Machine-learning estimates, not calculations

{"formula": "VNi3 (101) (I4/mmm)/Cu (110) (Fm-3m) interface", "xc": "ML-estimated r²SCAN+rVV10", "interfacial work of separation [J/m²]": 4.42}
{"formula": "I4/mmm Y2BiO2(101) on R-3m RbYS2(11-20)", "xc": "ML-estimated r²SCAN+rVV10", "remark": "this method failed a lab check: work of separation", "interfacial work of separation [J/m²]": 0.94}